# Output of a DFT surrogate for materials that may not exist (not first-principles results)

With ML-r2SCAN meta-GGA, we obtain for a NaBeP(010) slab [Cmce, no. 64] an ionization energy of 2.4 eV.

Calculations on an Y₂Te₂O₇(100) slab [I4₁/a, no. 88] with ML-r2SCAN+U yield an ionization energy of 5.8 eV.